Approximate values from a learned model for materials that may not exist (not calculations).

With ML-r2SCAN+rVV10, we obtain for tantalum heminitride (Ta2N) [R-3m] a predicted band-gap energy of 0.0 eV.

With ML-r2SCAN+rVV10, we obtain for a (01-15)-oriented ZrW7 surface [R-3m] a WF of 4.3 eV.

With ML-r2SCAN with HSE06 band edges, we obtain for Sn in an interstitial position in Li2MgSi [P-43m] (under the most favorable growth conditions for the defect) (remark: further charges may be stable) a defect formation energy at mid-gap of 4.1 eV.

Calculations on a Br atom occupying a S lattice site in titanium trisulphide (TiS3) [P21/m] with ML-DD-RSH-CAM (remark: further charges may be stable) yield a transition level ε(1+/0) measured from the VBM of 1.0 eV.

With ML-PBEsol+U, we obtain for Ca5Ir2O10 [C2221] (remark: without LO-TO splitting) an ω_max(Γ) of 725 cm-1.

With ML-PBEsol, we obtain for a neutral Sn monovacancy in Ca3AgSn3 [C2/m] (under tin-rich conditions) a defect formation energy of 1.7 eV.

With an ML model of a dielectric-dependent hybrid+SOC, we obtain for the β-AlIn0.25Ga0.75O3/β-Al0.5In0.25Ga1.25O3 heterojunction grown on β-In2O3(010) (remark: this method failed a lab check) a VBM of β-AlIn0.25Ga0.75O3 relative to β-Al0.5In0.25Ga1.25O3 of -0.2 eV.

With ML-HSE06, on the structure from r2SCAN+U, we obtain for Fe2Ta2O7 [Pmn21] an ion-clamped dielectric constant of 4.8.

Calculations on a Ga monovacancy in LaGa3O6 [C2] with ML-r2SCAN with HSE06 band edges (remark: further charges may be stable) yield a transition level ε(1+/0) measured from the VBM of 1.6 eV.

Calculations on a (01-12)-oriented Cs2GeW2O8 surface [R-3m] (from the bulk band edges) with ML-r2SCAN yield an E_vac − E_VBM of 5.7 eV.

Calculations on amorphous La0.9Al0.1O1.5 on SiGe3 with ML-r2SCAN with hybrid band edges (remark: a learned potential made the glass; this method failed a lab check) yield a ΔEc (La0.9Al0.1O1.5 minus SiGe3) of 2.6 eV.

Calculations on amorphous Ge29Si7Te43Se21 with an ML model of a learned potential yield a density of 4.7 g/cm^3.